cubic Cd1 Mn4 Te8 (F4̄3m)
functional: ML-DFT-r2SCAN
ε2^inter(0.75 eV): 22.1

monoclinic Ca1 Pu1 Se4 Tl2 (P2/m)
functional: ML-r2SCAN+rVV10 shifted to the HSE06 gap
predicted absorption edge offset above Eg: 0.497 eV